formula; symmetry; system; theory; result
TlZnGaTe3; Cm; (010) surface; an ML model of the study of adsorption in HSE06 (starting from r2SCAN+rVV10's structures); E_ads(O) from HSE06 1.50 eV
In2Sn2Ir3Os2; I4/mmm; -; ML-r²SCAN; estimated E_gap 0.00 eV